Machine-learning estimates, not calculations

| Formula | Method | Remark | Work of separation [J m-2] |
|---|---|---|---|
| Pm-3n Nb3Pt(110) on I41/a CaZnF4(001) | ML-predicted r²SCAN+rVV10 | this method failed a lab check: work of separation | 1.79 |
| cubic TaN(100) deposited on cubic PtAl(100) | ML-predicted r²SCAN+rVV10 | - | 2.36 |
| bct In(001) deposited on cubic SrMg(100) | ML-predicted r²SCAN+rVV10 | - | 1.54 |
| tetragonal NbTe₄(111) deposited on hexagonal ZrB₂(101̄1) | ML-predicted r²SCAN+rVV10 | - | 2.04 |
| cubic V₃Sb(100) deposited on orthorhombic NbB(010) | ML-predicted r²SCAN+rVV10 | - | 4.55 |
| tetragonal Ni₂B(110) deposited on tetragonal K₂PdCl₄(201) | ML-predicted r²SCAN+rVV10 | this method failed a lab check: work of separation | 1.17 |
| orthorhombic Sb₂S₃(100) deposited on orthorhombic La₃TaO₇(001) | ML-predicted r²SCAN+rVV10 | - | 0.6 |
| A15 Nb₃Au(110) deposited on orthorhombic GdAlO₃(001) | ML-predicted r²SCAN+rVV10 | this method failed a lab check: work of separation | 2.44 |
| chalcopyrite CuAlTe₂(001) deposited on cubic SrSe(100) | ML-predicted r²SCAN+rVV10 | - | 0.29 |
| hexagonal SrPd₅(0001) deposited on CsCl-type HoRh(111) | ML-predicted r²SCAN+rVV10 | - | 3.67 |
| hexagonal TiSe(101̄0) deposited on tetragonal BaO₂(001) | ML-predicted r²SCAN+rVV10 | this method failed a lab check: work of separation | 0.46 |
| Pmmn Cu3Al(021) on P4/mmm BaNb4O6(001) | ML-predicted r²SCAN+rVV10 | - | 1.55 |